Estimates for ideal, clean interfaces

formula, functional, remark, work of separation [J/m²]
film of PdTe(10-11) on ScTe(10-10), ML-predicted r2SCAN+rVV10, -, 0.91
Pm-3m Ni3Si(100) on I-42m NiSi3P4(100), ML-predicted r2SCAN+rVV10, this method failed a lab check: work of separation, 3.83
film of GeS(100) on Ca2PI(0001), ML-predicted r2SCAN+rVV10, -, 0.19
film of TaC(100) on As2Te3(001), ML-predicted r2SCAN+rVV10, this method failed a lab check: work of separation, 0.94
film of BaSnF6(01-12) on Cs2ZrCl6(100), ML-predicted r2SCAN+rVV10, -, 0.28
film of NaBr(100) on rhombohedral InSe(0001), ML-predicted r2SCAN+rVV10, -, 0.18
film of NbIr(110) on NbB(111), ML-predicted r2SCAN+rVV10, -, 5.47
film of CsCuO(110) on CuCrO2(1-102), ML-predicted r2SCAN+rVV10, -, 0.53
Pnnm Ti2Se(010) on Fm-3m Co2MnSi(111), ML-predicted r2SCAN+rVV10, -, 4.12
film of GaSe(0001) (P63/mmc) on MgPSe3(0001), ML-predicted r2SCAN+rVV10, -, 0.27
P63/mmc NiAs(10-10) on I4/mmm TiAl3(101), ML-predicted r2SCAN+rVV10, -, 2.83
film of FeNi(001) on ScSi(111), ML-predicted r2SCAN+rVV10, -, 3.12
film of TmIn3(100) on ZnSe2(100), ML-predicted r2SCAN+rVV10, this method failed a lab check: work of separation, 2.25
Pnma LaBO3(101) on Pnma LaYO3(001), ML-predicted r2SCAN+rVV10, -, 1.21
Ba(110)/WSi2(001) stack, ML-predicted r2SCAN+rVV10, "this method has passed no lab check, and failed one on pairs that react", 2.32
film of GeSb2Te4(0001) on cubic ZrO2(110), ML-predicted r2SCAN+rVV10, -, 0.45
film of ZnIn2Se4(001) on MgAl2O4(100), ML-predicted r2SCAN+rVV10, -, 1.07
film of cubic La(100) on ScGe(111), ML-predicted r2SCAN+rVV10, -, 1.78
film of Gd2BiO2(001) on Nb3Te4(10-10), ML-predicted r2SCAN+rVV10, -, 1.75
Fm-3m HoN(100) on I41/a SrMoO4(001), ML-predicted r2SCAN+rVV10, -, 0.73
film of GdNbO4(010) on rhombohedral Al2O3(11-23), ML-predicted r2SCAN+rVV10, -, 1.39
P6/mmm TaB2(10-11) on Pm-3m ZrIr3(100), ML-predicted r2SCAN+rVV10, -, 5.17
film of LuNbO4(010) on ZnSiN2(010), ML-predicted r2SCAN+rVV10, -, 2.65
film of CaO2H2(0001) on Ag2SeO4(001), ML-predicted r2SCAN+rVV10, -, 0.42
Fddd TiGe2(010) on Pnma TiB(001), ML-predicted r2SCAN+rVV10, -, 3.07
film of Ar(110) on Y3TaO7(100), ML-predicted r2SCAN+rVV10, -, 0.2
film of BaNbO3(110) on YSi(010), ML-predicted r2SCAN+rVV10, -, 1.53
film of AlB2(10-12) on BaGeO3(001), ML-predicted r2SCAN+rVV10, this method failed a lab check: work of separation, 1.1
film of Nd2O2S(0001) on RbDyO2(10-11), ML-predicted r2SCAN+rVV10, -, 0.72
Fm-3m HfN(100) on P63/mmc Dy(10-11), ML-predicted r2SCAN+rVV10, -, 2.36
film of cubic TaN(100) on Pb(111), ML-predicted r2SCAN+rVV10, -, 1.09
film of Cr3C2(001) on ZrW2(110), ML-predicted r2SCAN+rVV10, -, 5.02